Mo3Pt2Sr3 (space group #63) by ML-r2SCAN -> interband contribution to ε_2 at 1 eV 23
ordered Bi2Te2.5S0.5 (space group #12) by ML-r2SCAN+rVV10 -> formation energy with SOC -0.2 eV per atom
Sb2As3H8SF (space group #12) by ML-r2SCAN+rVV10 shifted to the HSE06 gap -> Abbe number V_d 8
Ga2O(PO4) (space group P-1) by ML-r2SCAN -> phonon free energy at 200 K 77 meV per atom
Ag6Cu6Zn3Mg2Y (space group #149) by ML-r2SCAN -> C11 145 GPa
V3Li2Se4 (space group #164) by ML-r2SCAN shifted to the HSE06 gap -> long-wavelength Δn 0.17
ordered LaSi0.8Sn0.2Pd (space group #139) by ML-r2SCAN -> interband contribution to ε_2 at 1.25 eV 21
AuRbSe2 (space group #127) by ML-r2SCAN+rVV10 -> zero-point energy 22 meV per atom
CoY2La2Se2S (space group #38) by ML-r2SCAN+rVV10 -> interband contribution to ε_2 at 3 eV 6.3
Ga4Sb (space group #139) by ML-r2SCAN -> reflectivity (550 nm) 85 %
Zn2Sc20HfCsC9 (space group #12) by ML-r2SCAN -> v_F,rms 1.8 ×10⁵ m/s
NaBN4O8 (space group Cmcm) by ML-r2SCAN -> estimated volume deformation potential of the minimum direct band gap 0.7 eV